At the ML-r²SCAN+rVV10 level, trigonal Cs3Cl2AgBi2 [P-3m1] shows an electron mass (along c) of 0.97 m_e.
At the ML-r²SCAN+rVV10 level, monoclinic TlNa2KCl4 [P2/m] shows an electron mass (along c) of 0.63 m_e.
At the ML-r²SCAN+rVV10 level, Tl2H2Te [R-3m] shows an electron mass (along c) of 0.32 m_e.
At the ML-r2SCAN level, CuCa2V2O8 [R-3] shows an electron mass (along c) of 10.0 m_e.
According to ML-r2SCAN, rhombohedral CuCr3Ca2Br12Cl4 [R-3] has an electron mass (along c) of 6.9 m_e.
According to ML-r2SCAN, monoclinic V2LiKO6 [C2/c] has an electron mass (along c) of 3.6 m_e.
At the ML-r2SCAN level, Ti2Au2AlBi [I-42d] shows an electron mass (along c) of 1.26 m_e.
At the ML-r2SCAN level, La2BiOF [I-4m2] shows an electron mass (along c) of 1.60 m_e.